Estimates for ideal, clean interfaces

{"formula": "Cu2CdSiS4(010) covered by Pd20Te7(01-12)", "xc": "estimated r²SCAN+rVV10", "remark": "this method failed a lab check: work of separation", "work of separation per unit area [J m-2]": 0.9}
{"formula": "NbP(001) covered by Co2B(101)", "xc": "estimated r²SCAN+rVV10", "work of separation per unit area [J m-2]": 4.8}
{"formula": "K2Te(111) covered by Sb2Te3(0001)", "xc": "estimated r²SCAN+rVV10", "work of separation per unit area [J m-2]": 0.2}
{"formula": "Ni3Sn4(100) covered by YRh2(100)", "xc": "estimated r²SCAN+rVV10", "work of separation per unit area [J m-2]": 3.8}
{"formula": "Ni3Si(111) covered by PdAs2(111)", "xc": "estimated r²SCAN+rVV10", "work of separation per unit area [J m-2]": 2.7}
{"formula": "Sn(100) in contact with B-type pentoxide-structured Nb2O5(110)", "xc": "estimated r²SCAN+rVV10", "remark": "this method failed a lab check: a work of adhesion's change between two substrates", "interface separation energy [J m-2]": 0.6}
{"formula": "AlTi4N3(0001) covered by Ni3N(0001)", "xc": "estimated r²SCAN+rVV10", "work of separation per unit area [J m-2]": 6.1}
{"formula": "Pt2Ge(10-10) covered by Cr3Si(100)", "xc": "estimated r²SCAN+rVV10", "work of separation per unit area [J m-2]": 4.3}
{"formula": "Rb2Se3(010) covered by PrPt2(100)", "xc": "estimated r²SCAN+rVV10", "remark": "this method failed a lab check: work of separation", "work of separation per unit area [J m-2]": 1.7}
{"formula": "Pnma Pt3Ge2(001) on P63/mmc PdTe(0001)", "xc": "estimated r²SCAN+rVV10", "work of separation per unit area [J m-2]": 1.8}
{"formula": "SrAl4O7(001) covered by IrO2(100)", "xc": "estimated r²SCAN+rVV10", "remark": "this method failed a lab check: work of separation", "work of separation per unit area [J m-2]": 2.2}
{"formula": "Cu3Al(001) covered by ZrC(100)", "xc": "estimated r²SCAN+rVV10", "work of separation per unit area [J m-2]": 2.1}
{"formula": "cubic BN(110) covered by Nb2Se3(10-1)", "xc": "estimated r²SCAN+rVV10", "remark": "this method failed a lab check: work of separation", "work of separation per unit area [J m-2]": 0.3}
{"formula": "MgF2(110) covered by FeAl6(100)", "xc": "estimated r²SCAN+rVV10", "remark": "this method failed a lab check: work of separation", "work of separation per unit area [J m-2]": 0.7}
{"formula": "Re(0001) in contact with V-terminated 211 MAX-structured V2AlC(0001)", "xc": "estimated r²SCAN+rVV10", "remark": "this method has passed no lab check, and failed one on pairs that react", "interface separation energy [J m-2]": 5.8}
{"formula": "CoAl(110) in contact with TiAl-terminated antiperovskite-structured Ti3AlN(111)", "xc": "estimated r²SCAN+rVV10", "remark": "this method has passed no lab check, and failed one on pairs that react", "interface separation energy [J m-2]": 4.2}
{"formula": "P6/mmm YCu5(0001) on P6/mmm LaCu2(10-10)", "xc": "estimated r²SCAN+rVV10", "work of separation per unit area [J m-2]": 3}
{"formula": "CaO(100) covered by Ba3GeO(010)", "xc": "estimated r²SCAN+rVV10", "work of separation per unit area [J m-2]": 0.6}
{"formula": "Pm-3m MgAg(100) on Pa-3 FeS2(100)", "xc": "estimated r²SCAN+rVV10", "remark": "this method failed a lab check: work of separation", "work of separation per unit area [J m-2]": 1.5}
{"formula": "Bi2TeO6(010) covered by MgWO4(110)", "xc": "estimated r²SCAN+rVV10", "work of separation per unit area [J m-2]": 1.2}
{"formula": "LaNi2(100) covered by HfSiS(001)", "xc": "estimated r²SCAN+rVV10", "work of separation per unit area [J m-2]": 1.9}
{"formula": "I4/mmm Ba2HfS4(101) on P4mm BaTiO3(100)", "xc": "estimated r²SCAN+rVV10", "work of separation per unit area [J m-2]": 0.8}
{"formula": "IrGe4(10-11) covered by Zr3Al3C5(0001)", "xc": "estimated r²SCAN+rVV10", "work of separation per unit area [J m-2]": 2.1}
{"formula": "CoGe2(111) covered by BaNbO3(100)", "xc": "estimated r²SCAN+rVV10", "work of separation per unit area [J m-2]": 1.4}